Formula, Symmetry, Case, Functional, Remark, Result
Mg4La6O13, I-43m, "Mg migration by the vacancy mechanism, charge: 2, path: the easiest", ML-HSE06 on a learned potential's paths, -, E_m 1.81 eV
BaAgF6, P-1, -, ML-r2SCAN, -, hole effective mass m_p* 9.0 mₑ
SrPt2S4, P21/m, for T = 300 K, ML-r2SCAN+rVV10, -, k_L (no isotope scattering) 3.11 W/(m K)
Ta2Cu2Rh3Si4, Fmmm, -, ML-r2SCAN, -, shear modulus G 92 GPa
"non-crystalline YAlTiOxNy (Y:Al:Ti = 36:35:29, O:N = 30:70)", -, -, ML-r2SCAN+rVV10, a learned potential made the glass, E-modulus 143 GPa
"R-3m CuAlO2(01-12) on F-43m GaAs(111)B, fit 3", -, -, ML-r2SCAN+rVV10 with HSE06 band edges, -, valence band offset E_v(CuAlO2) − E_v(GaAs) -1.55 eV
"non-crystalline SrAlSiOxNy (Sr:Al:Si = 44:38:18, O:N = 53:47)", -, -, ML-r2SCAN with HSE06's shift, a learned potential made the glass; this method failed a lab check, estimated E_Tauc 3.57 eV
orthorhombic V2MoO8(100) grown on cubic GaAs(110), -, -, ML-r2SCAN+rVV10, this method failed a lab check, work of separation per unit area 1.00 J m-2
Ir3Si2(11-22) surface, P-6m2, -, ML-r2SCAN, -, WF 5.03 eV
ZnGaYTe4, I-4, -, ML-r2SCAN+rVV10, -, B_0 32.1 GPa
LiTl2GaCl4, P2/m, -, ML-r2SCAN+rVV10, -, hole effective mass m_p* 0.43 mₑ
Mn2N3Co3, Pmmm, -, ML-r2SCAN, -, shear modulus G 93 GPa
Ca2LaAg4Au3F26, Aea2, "neutral silver vacancy (V_Ag), Ag-rich", ML-r2SCAN, -, formation enthalpy 3.83 eV
CdZnTe2, P3m1, substitutional aluminum impurity at the zinc site (Al_Zn), ML-r2SCAN+rVV10 with HSE06 band edges, further charges may be stable, ε(0/+1) − E_v 1.69 eV
LuS2, Pnma, substitutional arsenic impurity at the sulfur site (As_S), ML-HSE06, further charges may be stable, ε(0/+1) − E_v 0.38 eV
Sr2Cu4BiP3, P3, -, ML-r2SCAN, -, B_0 74 GPa
Ba2Nb2S7, P-1, (001) surface, ML-r2SCAN, -, E_surf 0.24 J m-2
Zr2CuAu, Pmma, -, ML-r2SCAN, -, ω_p 4.03 eV
TmRuSi(11-20) surface, P3m1, -, ML-PBEsol, -, E_surf 1.69 J m-2
non-crystalline Ta0.47In0.13Se0.4, -, -, ML-r2SCAN+rVV10, a learned potential made the glass, energy of formation ΔE_f -0.43 eV atom⁻¹
RuW gate on SiO2, -, -, ML-r2SCAN, a learned potential made the glass; this method failed a lab check, effective workfunction Φ_eff 4.19 eV
NiSb2O6, P321, -, ML-r2SCAN+U, without LO-TO splitting, top zone-centre optical mode 774 cm⁻¹
cubic NbN(100) on top of TiO2(100) [P42/mnm], -, -, ML-r2SCAN+rVV10 with HSE06 band edges, this method failed a lab check, Schottky barrier Φ_n 0.44 eV
K6Rb4Ge5Pd10, I4/mmm, (001) surface, ML-r2SCAN+rVV10, -, E_surf 0.16 J m-2
germanium disulfide, I-42d, "substitutional oxygen impurity at the sulfur site (O_S), at the allowed chemical potentials that minimize its formation energy", ML-r2SCAN with HSE06 band edges, further charges may be stable, formation energy ΔE_f with the Fermi level at the center of the bandgap 0.45 eV
Td-WTe2/1L Sb2Te3 junction, -, -, ML-r2SCAN+rVV10 with HSE06 band edges, this method failed a lab check, Schottky barrier Φ_n 0.29 eV
LiLaScTaO6, Pc, -, ML-LDA, without LO-TO splitting, top zone-centre optical mode 803 cm⁻¹
amorphous Ga80Na20 oxide, -, -, ML-r2SCAN, a learned potential made the glass, ε(0) 10.2
"HfGa2–Si(001) interface, with P segregated at the interface", -, -, ML-r2SCAN with HSE06 band edges, this method failed a lab check, Schottky barrier Φ_n 0.23 eV
Sr2CuO2Br2 (2L), -, -, ML-r2SCAN+rVV10, this method failed a lab check, separation energy per unit area 0.297 J m-2
Tm6Ge9Bi2Te19Se5, P21/m, -, ML-r2SCAN, -, shear modulus G 17.4 GPa
B9Ga2Sn, P4/mmm, -, ML-r2SCAN, -, ω_p 5.26 eV